Estimated by a model fitted to DFT

PdTe$_2$ (0001) on TmAu (110) | ML-r²SCAN+rVV10 | work of separation 2 J/m²
LuNbO$_4$ (22-1) on Cu$_2$CdSiS$_4$ (010) | ML-r²SCAN+rVV10 | work of separation 0.7 J/m²
HfB$_2$ (10-11) on Ti$_2$O (10-10) | ML-r²SCAN+rVV10 | work of separation 4.5 J/m²
Ba$_2$Bi$_2$O$_5$ (100) on hexagonal ZnS (10-10) [4H polytype] | ML-r²SCAN+rVV10 | work of separation 0.6 J/m²
LiPb (11-20) on Mg (0001) | ML-r²SCAN+rVV10 | work of separation 1 J/m²
FeRh (111) on PtGe (001) | ML-r²SCAN+rVV10 | work of separation 3.1 J/m²
V$_5$Si$_3$ (110) on RbHgF$_3$ (110) | ML-r²SCAN+rVV10 (remark: this method failed a lab check: work of separation) | work of separation 3.2 J/m²
Y$_2$Si$_2$O$_7$ (111) (thortveitite structure)–Pd (001) interface | ML-r²SCAN+rVV10 (remark: this method failed a lab check: a work of adhesion's change between two substrates) | work of separation 1 J/m²
Fe (100) on BaSnO$_3$ (110) | ML-r²SCAN+rVV10 (remark: this method failed a lab check: work of separation) | work of separation 2.2 J/m²
Ni$_3$Sn$_4$ (001) on TaN (11-20) (P-62m) | ML-r²SCAN+rVV10 | work of separation 1.9 J/m²
CoGa$_3$ (111) on BaMg$_2$P$_2$ (0001) | ML-r²SCAN+rVV10 (remark: this method failed a lab check: work of separation) | work of separation 1.2 J/m²
Ta$_2$C (0001) on Co$_2$B (110) | ML-r²SCAN+rVV10 | work of separation 5.5 J/m²